Task: estimate the ML-r2SCAN result for Ca2SrFeO5 in Pnma.
Answer: bulk modulus B 101 GPa

Task: estimate the ML-r2SCAN result for BiScWO6 in P-31c.
Answer: heat of formation -2.5 eV atom⁻¹

Task: estimate the ML-r2SCAN+rVV10 result for the (10-11) surface of Zr4TiTe8 in R-3m.
Answer: work function φ 4.2 eV

Task: estimate the ML-r2SCAN+rVV10 with HSE06 band edges result for Au(001) on Ca-ended CaZrO3(010) (orthorhombic perovskite structure).
Answer: Φ_Bn 2.8 eV

Q: What does ML-HSE06 give for MnTa2Se6 in C2/m?
A: The predicted E_g is 0.0 eV.

Q: What does ML-r2SCAN give for the (110) face of Rb2MoO3(IrO3) in P213?
A: The E_surf is 0.4 J/m2.

Q: What does ML-r2SCAN+U+rVV10 give for CrI2·2H2O in C2/m (remark: without LO-TO splitting)?
A: The highest optical phonon frequency at Γ is 3619 cm^-1.

Q: What does ML-HSE06 give for Ag2NiSnS4 in P1?
A: The high-frequency relative permittivity is 7.2.